Output of a DFT surrogate for possibly hypothetical materials:

- interface of Ga0.5Al0.5As with Al0.75In0.25P on a (001) GaP substrate: ML-HSE06 with spin–orbit coupling (remark: this method failed a lab check) valence band offset E_v(Al0.5Ga0.5As) − E_v(In0.25Al0.75P) 0.75 eV
- interface of In0.4375Al0.5625As0.4375P0.5625 with In0.9375Ga0.0625As0.5P0.5 on a (110) InP substrate: ML-HSE06 with spin–orbit coupling (remark: this method failed a lab check) conduction band offset E_c(In0.9375Ga0.0625As0.5P0.5) − E_c(In0.4375Al0.5625As0.4375P0.5625) -0.58 eV
- CaHf5Fe9Si7 (space group P-31m, trigonal), (Fe_Si + Si_Fe) defect complex, charge: 0: ML-r2SCAN energy required to interchange two atoms on nearby lattice sites 1.78 eV
- Sr4Po3Se (space group Fm-3m, cubic), migration of the Sr vacancy, ion charge: 2, path: the easiest: ML-r2SCAN+rVV10 on a learned potential's paths barrier height for migration 1.39 eV